Surrogate-model predictions

crystal, symmetry, case, functional, remark, result
A-type lanthanum oxide, -, Al–Nb complex (Al_{La}–Nb_{La}), ML-DFT-HSE06, -, pair binding energy for Al_{La}⁰ + Nb_{La}⁰ -> (Al_{La}-Nb_{La})⁰ (positive if bound) 0.28 eV
GaN (gallium nitride), -, Mo–S complex (Mo_{Ga}–S_{N}), surrogate DFT-HSE06, -, pair binding energy for Mo_{Ga}³⁺ + S_{N}⁺ -> (Mo_{Ga}-S_{N})⁴⁺ (positive if bound) -1.83 eV
monoclinic hafnium oxide, -, As–H complex (As_{Hf}–H_{i}), ML-estimated DFT-HSE06, -, pair binding energy for As_{Hf}⁻ + H_{i}⁺ -> (As_{Hf}-H_{i})⁰ (positive if bound) 0.86 eV
HfSiO4, I41/amd, Mg on Si's site next to P on Si's site, estimated DFT-HSE06, shallow levels aren't counted, transition level (-/3-) below E_c 1 eV
AlN (aluminum nitride), -, I–Re complex (I_{N}–Re_{Al}), surrogate DFT-HSE06, shallow levels aren't counted, acceptor level (0/-) above E_v 4.92 eV
GeO2, P3121, "B migration by the interstitial mechanism, α-quartz, charge +3", surrogate DFT-r2SCAN, -, migration barrier 0.83 eV
HfZrO4 (HZO), Pc, "S–Sr complex (S_{O}–Sr_{Hf}), alloy with ordered site occupancy", ML-predicted DFT-HSE06, -, pair binding energy for S_{O}²⁺ + Sr_{Hf}²⁻ -> (S_{O}-Sr_{Hf})⁰ (positive if bound) 1.26 eV
Ge (germanium), -, Bi–Te complex (Bi_{Ge}–Te_{Ge}), ML-predicted DFT-HSE06, -, pair binding energy for Bi_{Ge}⁺ + Te_{Ge}²⁺ + 2 e⁻ -> (Bi_{Ge}-Te_{Ge})⁺ (positive if bound) 0.33 eV
rhombohedral lanthanum aluminate, -, Ti–Fe complex (Ti_{La}–Fe_{i}), surrogate DFT-HSE06, shallow levels aren't counted, transition level (4+/3+) above E_v 1.16 eV
2H-molybdenum disulfide, -, Cu–P complex (Cu_{Mo}–P_{S}), ML-DFT-HSE06, shallow levels aren't counted, acceptor level (0/-) below E_c 1.23 eV
CdTe (cadmium telluride), -, N–Ni complex (N_{i}–Ni_{i}), estimated DFT-HSE06, -, pair binding energy for N_{i}⁰ + Ni_{i}⁰ -> (N_{i}-Ni_{i})⁰ (positive if bound) 0.65 eV
ZnSe (zinc selenide), -, Si–vacancy complex (Si_{Zn}–V_{Zn}), surrogate DFT-HSE06, shallow levels aren't counted, double donor level (2+/+) above E_v 0.06 eV
Si (silicon), -, Ag–vacancy complex (Ag_{Si}–V_{Si}), ML-estimated DFT-HSE06, -, pair binding energy for Ag_{Si}⁻ + V_{Si}⁻ -> (Ag_{Si}-V_{Si})²⁻ (positive if bound) 3.02 eV
cubic diamond (carbon), -, Hf–vacancy complex (Hf_{C}–V_{C}), ML-DFT-HSE06, -, pair binding energy for Hf_{C}⁰ + V_{C}⁻ -> (Hf_{C}-V_{C})⁻ (positive if bound) 8.27 eV
InP (indium phosphide), -, "diffusion of interstitial Cr, charge state +2", surrogate DFT-r2SCAN, -, migration barrier 0.97 eV
h-boron nitride, -, B–Ga complex (B_{N}–Ga_{B}), estimated DFT-HSE06, -, pair binding energy for B_{N}²⁻ + Ga_{B}⁰ -> (B_{N}-Ga_{B})²⁻ (positive if bound) 0.96 eV
baddeleyite (zirconia), -, Cl–Be complex (Cl_{O}–Be_{i}), ML-estimated DFT-HSE06, shallow levels aren't counted, transition level (3+/+) above E_v 4.06 eV
ZnO (zinc oxide), -, Ga–Be complex (Ga_{Zn}–Be_{i}), surrogate DFT-HSE06, -, pair binding energy for Ga_{Zn}⁺ + Be_{i}²⁺ + 2 e⁻ -> (Ga_{Zn}-Be_{i})⁺ (positive if bound) -0.72 eV
C-type yttrium oxide, -, S–Te complex (S_{O}–Te_{O}), ML-predicted DFT-HSE06, shallow levels aren't counted, acceptor level (0/-) above E_v 5.39 eV
4H-silicon carbide, P6_3mc, F–N complex (F_{Si}–N_{i}), estimated DFT-HSE06, -, pair binding energy for Fermi energy at the valence band edge (positive if bound) 1.71 eV
CaF2, Fm-3m, Ag on Ca's site next to N on F's site, surrogate DFT-HSE06, shallow levels aren't counted, triple donor level (3+/2+) above E_v 0.74 eV
CuAu-type InGaAs2, -, "Ag–K complex (Ag_{Ga}–K_{In}), alloy with ordered site occupancy", ML-DFT-HSE06, -, pair binding energy for Ag_{Ga}⁻ + K_{In}⁻ -> (Ag_{Ga}-K_{In})²⁻ (positive if bound) 0.09 eV
quartz (silica), P3_221, F–Se complex (F_{O}–Se_{O}), surrogate DFT-HSE06, -, pair binding energy for Fermi energy at mid-gap (positive if bound) 0.59 eV
MgO (magnesium oxide), -, "Mg-vacancy-assisted migration of Mg-site Nb, charge state -1", estimated DFT-r2SCAN, -, migration barrier 3.16 eV